compound, symmetry, functional, distance to the next valence band [eV]
strontium hydride chloride, P4/nmm, ML-r2SCAN, 0.358
Ba3Ag2O8, R-3m, ML-r2SCAN+U, 0.013
C18H14KCl2PS, P-1, ML-r2SCAN+rVV10, 0.011
sodium beryllate, Ibam, ML-r2SCAN+rVV10, 0.124
Sr8TeAs2P2S, P2/c, ML-r2SCAN+rVV10, 0.002
Ba2ScTa3Ga2O14, P1, ML-r2SCAN, 0.018
CsAg3HfTe4, P-43m, ML-r2SCAN+rVV10, 0.000
Rb2CuBr3, Pnma, ML-r2SCAN+rVV10, 0.001
Ga3Si3O10F, P21/c, ML-r2SCAN, 0.003
LaAg3S3, R-3, ML-r2SCAN, 0.001
delta-uranium trioxide, -, ML-r2SCAN, 0.056